Estimated by a model fitted to DFT

Mo(110)/CaSnO3(001)
functional: surrogate r²SCAN+rVV10
remark: this method failed a lab check: a work of adhesion's change between two substrates
separation work: 3.5 J m-2

I4/mmm TaNi2(112) on P6422 TaSi2(10-10)
functional: surrogate r²SCAN+rVV10
ideal work of separation (W_sep): 4.6 J m-2

CaTi2O4(001)/BP(100)
functional: surrogate r²SCAN+rVV10
remark: this method failed a lab check: work of separation
ideal work of separation (W_sep): 2 J m-2

Fd-3m LaPt2(110) on P6/mmm ThNi2(10-10)
functional: surrogate r²SCAN+rVV10
ideal work of separation (W_sep): 3.6 J m-2

Fd-3m YNi2(111) on P63/mcm Ta5N6(0001)
functional: surrogate r²SCAN+rVV10
ideal work of separation (W_sep): 4.6 J m-2

Sb2Te3(0001)/Cs2TeCl6(111)
functional: surrogate r²SCAN+rVV10
ideal work of separation (W_sep): 0.2 J m-2

Pmmn Ag3Sn(100) on P-3m1 Ba3MgNb2O9(0001)
functional: surrogate r²SCAN+rVV10
remark: this method failed a lab check: work of separation
ideal work of separation (W_sep): 1 J m-2

P4/mbm Hf3Ge2(110) on Pm-3m CsBr(110)
functional: surrogate r²SCAN+rVV10
remark: this method failed a lab check: work of separation
ideal work of separation (W_sep): 0.7 J m-2